| Formula | Space group | Case | Theory | Remark | Result |
|---|---|---|---|---|---|
| crystalline Nb3PtN4 on amorphous ZrO2 with 4.5 O/nm² between them | - | - | ML-r²SCAN | a learned potential made the glass; this method failed a lab check | effective gate work function φ_m,eff 4.8 eV |
| Cs3NpF7 | Cm | (20-1) surface | ML-r2SCAN+U | - | surface energy per unit area 0.2 J/m^2 |
| Cs₃Cd(NO₃)I₄ | No. 62 | - | ML-r2SCAN+rVV10 | - | estimated band gap E_g 3.5 eV |
| LiSmGd₂Si₂S₈ | No. 148 | - | ML-r2SCAN+rVV10 | - | κ_L (avg., isotopically pure, 300 K, r2SCAN-BTE) 1.3 W m-1 K-1 |